# A fitted model's guesses for materials that may not exist

Calculations on the amorphous HfO2–crystalline Ni3InN4 interface, with 4.5 O/nm² at the interface with ML-DFT (r2SCAN) (remark: a learned potential made the glass) yield a rigid work of separation of 2.95 J m⁻².
Calculations on Ni2SnSb (Pmmn) with ML-DFT (PBEsol) yield a K0 of 132 GPa.
With an ML model of a dielectric-dependent hybrid + SOC, we obtain for the KNbO3/SrTi0.25Ge0.75O3 heterojunction on PbSn0.5Ti0.5O3(001) (remark: this method failed a lab check) an electron barrier from KNbO3 into SrTi0.25Ge0.75O3 of 1.03 eV.
Calculations on CaRu2 (I41/amd) with ML-DFT (r2SCAN) (remark: without LO-TO splitting) yield a highest Γ-point phonon frequency of 272 cm⁻¹.
With ML-r2SCAN with hybrid band edges, we obtain for amorphous Hf0.9Si0.1O2 on GaN (remark: a learned potential made the glass; this method failed a lab check) a ΔEc (Hf0.9Si0.1O2 minus GaN) of 2.10 eV.
Calculations on the (10-1) surface of Ca2O2(TeO3) (P21/c) (from the bulk band edges) with ML-hybrid DFT (HSE06) yield an IP of 7.31 eV.
With ML-r2SCAN+rVV10, we obtain for amorphous Si62B20Li12Co6 oxide (remark: a learned potential made the glass) a density of 2.29 g/cm3.
Calculations on Rb2ZnZrSeS3 (Cm) with ML-DFT (r2SCAN) yield a hole eff. mass of 0.85 m₀.